Machine-learning estimates, not calculations

Y4C5(010)/LaTe(100) interface by ML-estimated r2SCAN+rVV10 -> work of separation 1.7 J/m²
P63/mmc NiSb(0001) on I4/mmm Ca4Bi2O(001) by ML-estimated r2SCAN+rVV10 (remark: this method failed a lab check: work of separation) -> work of separation 1.5 J/m²
Al(111)–HfN(001) interface by ML-estimated r2SCAN+rVV10 (remark: this method has passed no lab check, and failed one on pairs that react) -> work of separation 2.1 J/m²
PdCoO2(01-12)/Au(110) interface by ML-estimated r2SCAN+rVV10 -> work of separation 1.6 J/m²
AlTi4N3(0001)/Mg3Nb6O11(0001) interface by ML-estimated r2SCAN+rVV10 (remark: this method failed a lab check: work of separation) -> work of separation 1.5 J/m²
Ir3Ge7(100)/NaBr(110) interface by ML-estimated r2SCAN+rVV10 (remark: this method failed a lab check: work of separation) -> work of separation 0.5 J/m²
Pm-3m ScRh3(111) on I4/mmm Li2CN2(101) by ML-estimated r2SCAN+rVV10 (remark: this method failed a lab check: work of separation) -> work of separation 1 J/m²
Pnma Ni3B(001) on P6/mmm ThIr5(10-10) by ML-estimated r2SCAN+rVV10 -> work of separation 4.6 J/m²
Pt2Si3(0001)/La2O2S(0001) interface by ML-estimated r2SCAN+rVV10 (remark: this method failed a lab check: work of separation) -> work of separation 2 J/m²
Ta5N6(0001)/ZnTe(111)B interface by ML-estimated r2SCAN+rVV10 (remark: this method failed a lab check: work of separation) -> work of separation 1.9 J/m²
I4/mcm Ir3Si(101) on P63/mcm Ti5Si3(10-11) by ML-estimated r2SCAN+rVV10 -> work of separation 5.1 J/m²
PdCu3(110)/tetragonal ZrO2(001) interface by ML-estimated r2SCAN+rVV10 (remark: this method failed a lab check: work of separation) -> work of separation 1.3 J/m²